Learned estimates of DFT results for known or invented materials (not first-principles results)

compound	space group	case	theory	remark	transition level ε(+/0) measured from the VBM [eV]
TlHSeO2	Pnna	fluorine at the oxygen position	ML-DD-RSH-CAM	further charges may be stable	2.6
Mg3SeTe2	Immm	aluminum at the magnesium position	ML-HSE06	further charges may be stable	1.5
ordered MgSn0.5Ge0.5N2	I-4	germanium vacancy	ML-r2SCAN with HSE06 band edges	further charges may be stable	2.1
Na2S	Fm-3m	chlorine at the sulfur position	ML-r2SCAN with HSE06 band edges	further charges may be stable	3.4
AgNiCdSiS4	I-4	Ti on Si's site	ML-HSE06	further charges may be stable	0.0
Ba2BiScS5	Cmc21	Sc on S's site	ML-DD-RSH-CAM	further charges may be stable	1.9
B4H5AgN2	P2_1/c	hydrogen vacancy	ML-HSE06	further charges may be stable	1.0
PtS	P4_2/m	chlorine at the sulfur position	ML-DD-RSH-CAM	further charges may be stable	1.1
ordered MgBr0.5Cl1.5	R-3m	lanthanum at the magnesium position	ML-r2SCAN+rVV10 with HSE06 band edges	further charges may be stable	5.0
RbClO3	R3m	Se on Cl's site	ML-HSE06	further charges may be stable	1.8
minrecordite CaZn(CO3)2	-	calcium interstitial	ML-DD-RSH-CAM	further charges may be stable	6.1
In(NO3)3	Cc	oxygen vacancy	ML-HSE06	further charges may be stable	1.0
BaHgSe2	Pmc21	La on Ba's site	ML-HSE06	further charges may be stable	1.5
Zr3GeO8	I-42m	zirconium vacancy	ML-r2SCAN with HSE06 band edges	further charges may be stable	1.5
ordered Ga0.5Al0.5P	Pmc2_1	cobalt at the aluminum position	ML-r2SCAN+rVV10 with HSE06 band edges	further charges may be stable	0.2
BaIn2O4	P2_1/c	fluorine at the oxygen position	ML-HSE06	further charges may be stable	2.7